Surrogate-model predictions

compound & functional & remark & work of separation [J/m²] \\
\hline
Ge₂As₂Te₅(0001)/KI(100) stack & surrogate r2SCAN+rVV10 & - & 0.22 \\
ScNiBi(100)/Cu₂ZnGeTe₄(001) stack & surrogate r2SCAN+rVV10 & - & 1.95 \\
Sn(101)/Li(110) stack & surrogate r2SCAN+rVV10 & - & 1.56 \\
ScPt₃(110)/Zr₅Te₄(100) stack & surrogate r2SCAN+rVV10 & - & 3.01 \\
CoSi(110)/CoO(100) stack & surrogate r2SCAN+rVV10 & this method failed a lab check: work of separation & 1.38 \\
Pnma Cr3C2(100) on P21/c Ca3WO6(001) & surrogate r2SCAN+rVV10 & this method failed a lab check: work of separation & 2.06 \\
Cmcm SnSe(010) on Fddd InOF(101) & surrogate r2SCAN+rVV10 & - & 0.52 \\
W₅Si₃(110)/Ta₂C(011̄1) stack & surrogate r2SCAN+rVV10 & - & 4.19 \\
LaGa₂(101̄2)/CdZnTe₂(001) [zincblende (100)] stack & surrogate r2SCAN+rVV10 & this method failed a lab check: work of separation & 1.55 \\
LiTl(111)/Zr₂Si(101) stack & surrogate r2SCAN+rVV10 & - & 2.05 \\
anti-CdI2-structured Nb₂C(011̄1) covered by Zr(0001) & surrogate r2SCAN+rVV10 & this method has passed no lab check, and failed one on pairs that react & 4.02 \\
Mn5Si3-structured Ti₅Si₃(101̄0) covered by Al₃Sc(111) & surrogate r2SCAN+rVV10 & this method has passed no lab check, and failed one on pairs that react & 2.75 \\
ZnTe(110)/SiSe₂(010) stack & surrogate r2SCAN+rVV10 & - & 0.17 \\
PtSb(101̄0)/KH(100) stack & surrogate r2SCAN+rVV10 & this method failed a lab check: work of separation & 0.39 \\
LaGa₂(101̄2)/ZnSe(110) stack & surrogate r2SCAN+rVV10 & this method failed a lab check: work of separation & 1.14 \\
MoSe₂(0001)/CaCrO₄(101) stack & surrogate r2SCAN+rVV10 & - & 0.31 \\